These calculated values have been blurred a little, so none is exact.

Modelling P63/mmc MoS2(0001) on Fm-3m HfO2(111) with approximate r2SCAN+rVV10 with HSE06 band edges, one finds that the conduction-band edge of the film above that of the substrate is about -1.59 eV.
In this work, the conduction-band edge of the film above that of the substrate for F-43m GaN(111)A on P63mc ZnO(0001)B at the approximate r2SCAN+rVV10 with HSE06 band edges level is about 0.66 eV.
In this work, the conduction-band edge of the film above that of the substrate for a hexagonal GaN(10-10)/hexagonal BeO(0001)A heterostructure at the approximate r2SCAN+rVV10 with HSE06 band edges level is about -4.30 eV.
Using approximate r2SCAN+rVV10 with HSE06 band edges, we find that the conduction-band edge of the film above that of the substrate for Ia-3 Sc2O3(110) on Ia-3 Lu2O3(110) is -0.6 eV.
